Machine-learning estimates, not calculations

ML-r²SCAN+rVV10 run on C-terminated Ti3AlC(111) covered by zirconium(0001) (remark: this method has passed no lab check, and failed one on pairs that react) finished: separation work = 4.59 J/m2
ML-r²SCAN+rVV10 run on tetragonal Mn3Ga(001)/cubic AuZn(100) junction finished: ideal work of separation (W_sep) = 2.96 J/m2
ML-r²SCAN+rVV10 run on trigonal silicon nitride (10-10)/spinel cobalt(II,III) oxide (110) junction finished: ideal work of separation (W_sep) = 3.45 J/m2
ML-r²SCAN+rVV10 run on P-3m1 Ag2F(01-11) on R3m GeTe(11-20) (remark: this method failed a lab check: work of separation) finished: ideal work of separation (W_sep) = 1.03 J/m2
ML-r²SCAN+rVV10 run on rhombohedral copper indium oxide (01-12)/orthorhombic osmium diphosphide (001) junction finished: ideal work of separation (W_sep) = 1.74 J/m2
ML-r²SCAN+rVV10 run on hexagonal magnesium diboride (10-10)/post-perovskite CaPtO3(001) junction (remark: this method failed a lab check: work of separation) finished: ideal work of separation (W_sep) = 2.26 J/m2
ML-r²SCAN+rVV10 run on Pm-3m TiRe(100) on I4/mmm Mn2Au(001) finished: ideal work of separation (W_sep) = 4.41 J/m2
ML-r²SCAN+rVV10 run on La(111) on SiO2(001) (α-cristobalite structure) (remark: this method failed a lab check: a work of adhesion's change between two substrates) finished: separation work = 2.95 J/m2
ML-r²SCAN+rVV10 run on cubic SrTl(111)/hcp osmium(0001) junction finished: ideal work of separation (W_sep) = 2.59 J/m2
ML-r²SCAN+rVV10 run on cubic calcium(100)/cubic CoGa(110) junction finished: ideal work of separation (W_sep) = 2.03 J/m2
ML-r²SCAN+rVV10 run on molybdenum monocarbide (10−10) covered by bismuth(0001) (remark: this method has passed no lab check, and failed one on pairs that react) finished: separation work = 0.89 J/m2
ML-r²SCAN+rVV10 run on tetragonal zirconium silicon sulfide (001)/rhombohedral Ba2NF(10-14) junction (remark: this method failed a lab check: work of separation) finished: ideal work of separation (W_sep) = 0.77 J/m2
ML-r²SCAN+rVV10 run on cubic PdCu3(110)/hexagonal praseodymium bromide (10-11) junction (remark: this method failed a lab check: work of separation) finished: ideal work of separation (W_sep) = 0.74 J/m2
ML-r²SCAN+rVV10 run on cubic ruthenium aluminide (111)/fluorite-type nickel disilicide (110) junction finished: ideal work of separation (W_sep) = 4.43 J/m2
ML-r²SCAN+rVV10 run on Ca-terminated calcium titanate (010) covered by tungsten(110) (remark: this method failed a lab check: a work of adhesion's change between two substrates) finished: separation work = 1.47 J/m2
ML-r²SCAN+rVV10 run on tin monoxide (001) covered by zinc(0001) (remark: this method failed a lab check: a work of adhesion's change between two substrates) finished: separation work = 0.41 J/m2